Estimated by a model fitted to DFT

## TiO2 (P42/mnm), Re migration by the interstitial mechanism, rutile, charge +1
ML-predicted r2SCAN results
migration barrier: 2.17 eV